| Crystal | Space group | Method | γ$_{surf}$ [J/m2] |
|---|---|---|---|
| Mg$_{6}$Ag$_{5}$(001) | Immm | ML-r2SCAN+rVV10 | 1.02 |
| AgGe$_{2}$P$_{3}$(111) | Fm$\bar{3}$m | ML-DFT-r2SCAN | 0.46 |
| Ir$_{8}$Pt$_{8}$NiGe$_{7}$(311) | F$\bar{4}$3m | ML-DFT-r2SCAN | 1.82 |
| Fe$_{10}$Cu$_{2}$Si$_{3}$Mo$_{5}$(10$\bar{1}$1) | R3m | ML-DFT-r2SCAN | 2.44 |
| Mg$_{2}$IrO$_{4}$(110) | Pna2$_{1}$ | ML-DFT-r2SCAN | 1.49 |
| KRhHf$_{3}$O$_{8}$($\bar{1}$11) | P$\bar{1}$ | ML-DFT-r2SCAN | 1.00 |
| CaLa$_{2}$F$_{8}$(110) | C2/m | ML-DFT-r2SCAN | 0.55 |
| niobium(V) oxide(100) | Pmmn | ML-DFT-r2SCAN | 0.76 |